Surrogate-model predictions for materials that may not exist (not simulated directly).

monoclinic Y2Ba9S12(13-3) in C2/m, from the bulk band edges; ML-HSE06; ionization energy: 5.0 eV
orthorhombic V2Ti2BeMgO8(001) in C2221, from the bulk band edges; ML-HSE06; ionization energy: 4.0 eV
triclinic Ga2CrAlLa2O9(1-10) in P-1, from the bulk band edges; ML-HSE06; ionization energy: 6.6 eV
monoclinic Cu2UO10P2(001) in C2/m, from the bulk band edges; ML-HSE06; ionization energy: 8.5 eV
monoclinic TaScO4(010) in C2/c, from the bulk band edges; ML-r²SCAN; ionization energy: 8.2 eV
pyrochlore Sn2Gd2O7(100), from the bulk band edges; ML-HSE06; ionization energy: 6.1 eV
Cs3GaP2 in C2/c, (10-1) surface, from the bulk band edges; ML-HSE06; ionization energy: 2.2 eV
monoclinic FeYSr3N4(10-1) in P21/c, from the bulk band edges; ML-HSE06; ionization energy: 2.6 eV
triclinic GaSc7Y8O24(011) in P-1, from the bulk band edges; ML-HSE06; ionization energy: 6.8 eV
rhombohedral CuScO2(01-12) in R-3m, from the bulk band edges; ML-HSE06; ionization energy: 5.5 eV
orthorhombic AlGe2N3(010) in Pca21, from the bulk band edges; ML-HSE06; ionization energy: 5.9 eV
hexagonal In2RbP2(0001) in P63/mmc, from the bulk band edges; ML-r²SCAN; ionization energy: 1.7 eV
monoclinic Sn3Pb2O8(401) in C2/m, from the bulk band edges; ML-r²SCAN+rVV10; ionization energy: 5.9 eV
tetragonal CdSeO4(112) in I41/a, from the bulk band edges; ML-r²SCAN; ionization energy: 8.5 eV
BaGd2O6 in P-31m, (10-10) surface, from the bulk band edges; ML-HSE06; ionization energy: 5.4 eV
triclinic NiCaN2O7(001) in P-1, from the bulk band edges; ML-r²SCAN+U; ionization energy: 7.9 eV
monoclinic C11H19NO(100) in P21, from the bulk band edges; ML-r²SCAN+rVV10; ionization energy: 4.9 eV
orthorhombic MgCaBaAsP(010) in Cmc21, from the bulk band edges; ML-r²SCAN+rVV10; ionization energy: 2.9 eV
orthorhombic CdK2RbF5(001) in Immm, from the bulk band edges; ML-HSE06; ionization energy: 6.6 eV
triclinic Al3GaTe6(10-1) in P1, from the bulk band edges; ML-r²SCAN+rVV10; ionization energy: 5.5 eV
hexagonal Ti2N2O(10-10) in P63/mmc, from the bulk band edges; ML-r²SCAN; ionization energy: 5.4 eV
orthorhombic NbMg2N3(100) in Cmc21, from the bulk band edges; ML-HSE06; ionization energy: 5.3 eV
orthorhombic InSbO4(081) in Cmmm, from the bulk band edges; ML-r²SCAN; ionization energy: 7.6 eV
KSr2NpBr8 in P2/m, (110) surface, from the bulk band edges; ML-HSE06; ionization energy: 6.5 eV